Estimated by a model fitted to DFT

[ML-predicted HSE06] monoclinic HfO₂ (P2₁/c), B-for-Hf substitution neighboring interstitial Li: binding energy for (B_Hf-Liᵢ)[2−] formed from B_Hf[2−] + Liᵢ[0] (positive = bound) = 2.21 eV
[ML-predicted HSE06] theta-Al₂O₃, Ga-for-Al substitution neighboring an Y-for-Al substitution: binding energy for (Ga_Al-Y_Al)[0] formed from Ga_Al[0] + Y_Al[0] (positive = bound) = 0.01 eV